ML-r2SCAN with HSE06 band edges predicts that TaIr/GaAs(100) (remark: this method failed a lab check) has an n-type SBH of 0.56 eV.
ML-r2SCAN with HSE06 band edges gives TaNi2/Cd2SeTe(110) (remark: this method failed a lab check) an n-type SBH of -0.23 eV.
ML-r2SCAN with HSE06 band edges predicts that MgPd/AlN(000-1) (remark: this method failed a lab check) has an n-type SBH of 2.70 eV.
ML-r2SCAN with HSE06 band edges gives PdBi2/GaN(10-10) (remark: this method failed a lab check) an n-type SBH of 1.22 eV.
ML-r2SCAN with HSE06 band edges predicts that ScIn3/ZnSe(001) (remark: this method failed a lab check) has an n-type SBH of 0.54 eV.
ML-r2SCAN with HSE06 band edges gives RhGe on AlP(110) (remark: this method failed a lab check) an n-type SBH of 0.85 eV.
ML-r2SCAN with HSE06 band edges gives C49-TiSi2/AlN(000-1) (remark: this method failed a lab check) an n-type SBH of 2.27 eV.
ML-r2SCAN with HSE06 band edges gives Na/AlN(0001) (remark: this method failed a lab check) an n-type SBH of 1.66 eV.
ML-r2SCAN with HSE06 band edges predicts that Au5Sn/CdZnTe2(110) (remark: this method failed a lab check) has an n-type SBH of 0.72 eV.
ML-r2SCAN with HSE06 band edges gives V3Si/ZnO(10-10) (remark: this method failed a lab check) an n-type SBH of -0.12 eV.
ML-r2SCAN with HSE06 band edges predicts that NiP/diamond(111) (remark: this method failed a lab check) has an n-type SBH of 4.34 eV.
ML-r2SCAN with HSE06 band edges predicts that Nb3Ir/Ge(111) (remark: this method failed a lab check) has an n-type SBH of 0.52 eV.
ML-r2SCAN with HSE06 band edges gives Re on Ge(110) (remark: this method failed a lab check) an n-type SBH of 0.46 eV.
ML-r2SCAN with HSE06 band edges predicts that ErSi/Ge(100) (remark: this method failed a lab check; 4f levels left out) has an n-type SBH of 0.37 eV.
ML-r2SCAN with HSE06 band edges gives Zr3In/H-terminated diamond(100) (remark: this method failed a lab check) an n-type SBH of 4.68 eV.
ML-r2SCAN with HSE06 band edges predicts that Ag3In on H-terminated diamond(111) (remark: this method failed a lab check) has an n-type SBH of 4.81 eV.
ML-r2SCAN with HSE06 band edges gives CoGa/ZnO(000-1) (remark: this method failed a lab check) an n-type SBH of -0.25 eV.
ML-r2SCAN with HSE06 band edges predicts that HfNi2Ga/diamond(111) (remark: this method failed a lab check) has an n-type SBH of 4.19 eV.
ML-r2SCAN with HSE06 band edges gives Zr2Rh/AlN(000-1) (remark: this method failed a lab check) an n-type SBH of 1.73 eV.
ML-r2SCAN with HSE06 band edges gives LaNi5 on InGaP2(110) (remark: this method failed a lab check) an n-type SBH of 0.76 eV.
ML-r2SCAN with HSE06 band edges predicts that VNi2Ga/AlGaN2(0001) (remark: this method failed a lab check) has an n-type SBH of 1.50 eV.
ML-r2SCAN with HSE06 band edges predicts that IrGa/BP(001) (remark: this method failed a lab check) has an n-type SBH of 1.29 eV.
ML-r2SCAN with HSE06 band edges predicts that RhBi on c-BN(001) (remark: this method failed a lab check) has an n-type SBH of 3.33 eV.
ML-r2SCAN with HSE06 band edges gives NbPtSi/InAlAs2(001) (remark: this method failed a lab check) an n-type SBH of 0.64 eV.
ML-r2SCAN with HSE06 band edges predicts that MgY/c-BN(001) (remark: this method failed a lab check) has an n-type SBH of 3.32 eV.
ML-r2SCAN with HSE06 band edges predicts that Nb3Se4/Si(111), with Ir segregated at the interface (remark: this method failed a lab check) has an n-type SBH of 0.46 eV.
ML-r2SCAN with HSE06 band edges predicts that Mg2Er/InGaP2(001) (remark: this method failed a lab check; 4f levels left out) has an n-type SBH of 0.51 eV.
ML-r2SCAN with HSE06 band edges predicts that La3In/InAlAs2(001) (remark: this method failed a lab check) has an n-type SBH of 0.06 eV.
ML-r2SCAN with HSE06 band edges predicts that NbIr/Si(111), with H segregated at the interface (remark: this method failed a lab check) has an n-type SBH of 0.51 eV.
ML-r2SCAN with HSE06 band edges gives Sc5Sn3/AlGaN2(10-10) (remark: this method failed a lab check) an n-type SBH of 1.57 eV.
ML-r2SCAN with HSE06 band edges predicts that Ni4B3/InAs(100) (remark: this method failed a lab check) has an n-type SBH of -0.36 eV.
ML-r2SCAN with HSE06 band edges predicts that Lu/6H-SiC(000-1) (remark: this method failed a lab check) has an n-type SBH of 1.65 eV.